Machine-learning estimates (not calculations)

ML-DFT-HSE06 run on (01-11)-oriented As4GeO7 surface (P-3m1, trigonal), from the bulk band edges finished: ionization potential (IP) = 6.07 eV
ML-r2SCAN+rVV10 run on monolayer WSSe (Se side down) supported on graphite finished: unrelaxed work of separation W_sep = 0.33 J m⁻²
ML-DFT-r2SCAN run on (100)-oriented Ir5NiV6 surface (P2/m, monoclinic) finished: vacuum work function = 4.52 eV
ML-RPBE run on (001)-oriented NdNi9Sn4 surface (I4/mcm, tetragonal) finished: O adsorption energy (RPBE) = -0.36 eV